Machine-learning estimates for real and hypothetical materials (not first-principles results).

With ML-HSE, we obtain for a Cl-on-O substitution (Cl_{O}) in Cd2HgO3 (R-3m) (remark: further charges may be stable) a (+1/0) charge transition level above the VBM of 1.32 eV.
With ML-HSE, we obtain for UCdLi2F8 (P21) a predicted band gap E_g of 3.53 eV.
Calculations on Nb3Rb2O5At7 (C2/c) with ML-r²SCAN yield a hole effective mass of 0.84 m₀.
With ML-r²SCAN+rVV10, we obtain for In2Ir4Nb3Sb3(100) (P-43m) an ionization potential (IP) of 4.23 eV.
With ML-r²SCAN, we obtain for the (021) surface of Mn8CoMgIr6 (Cmcm) a surface energy σ of 2.24 J m-2.
Calculations on Bi9AgLi26(21-30) (P31m) with ML-r²SCAN+rVV10 yield an ionization potential (IP) of 3.49 eV.
Calculations on a crystalline Pt3Nb electrode on a-HfO2 with ML-r²SCAN (remark: a learned potential made the glass) yield a work of adhesion W_ad for rigid separation of 3.00 J m-2.
Calculations on PaOIBr(02-21) (R3m) with ML-r²SCAN+rVV10 yield a surface energy σ of 0.37 J m-2.